Surrogate-model predictions

Imm2 Cu2SnTe3(121)/Fm-3m barium fluoride (110) interface by surrogate r²SCAN+rVV10 (remark: this method failed a lab check: work of separation) -> work per unit area to separate the interface into two free surfaces 0.4 J/m²
I4/mmm hafnium dihydride (101)/P4/ncc tristrontium silicate (100) interface by surrogate r²SCAN+rVV10 (remark: this method failed a lab check: work of separation) -> work per unit area to separate the interface into two free surfaces 0.8 J/m²
Fm-3m HfN(100) on P6/mmm YSi2(10-10) by surrogate r²SCAN+rVV10 -> work per unit area to separate the interface into two free surfaces 1.8 J/m²
Fm-3m lead(111)/Fd-3m ZrW2(111) interface by surrogate r²SCAN+rVV10 -> work per unit area to separate the interface into two free surfaces 3 J/m²